Estimates for ideal, clean interfaces

Task: estimate the ML-predicted r2SCAN+rVV10 result for P63/mmc La(0001) on I-42d AgAlS2(101) (remark: this method failed a lab check: work of separation).
Answer: work of separation (WoS) 2 J m⁻²

Task: estimate the ML-predicted r2SCAN+rVV10 result for Bi2Te3(0001) (R-3m)/AlP(111)A (F-43m).
Answer: work of separation (WoS) 0.7 J m⁻²

Task: estimate the ML-predicted r2SCAN+rVV10 result for Dy(0001) (P63/mmc)/Cu2ZnSiS4(010) (Pmn21) (remark: this method failed a lab check: work of separation).
Answer: work of separation (WoS) 1.9 J m⁻²

Q: What does ML-predicted r2SCAN+rVV10 give for TmAu(111) (Pm-3m)/LaSe(100) (Fm-3m)?
A: The work of separation (WoS) is 1.5 J m⁻².

Q: What does ML-predicted r2SCAN+rVV10 give for Na(110) (Im-3m)/W(110) (Pm-3n)?
A: The work of separation (WoS) is 1.5 J m⁻².

Task: estimate the ML-predicted r2SCAN+rVV10 result for Cu3Sn(001) (Pmmn)/SrCN2(11-20) (R-3m) (remark: this method failed a lab check: work of separation).
Answer: work of separation (WoS) 0.7 J m⁻²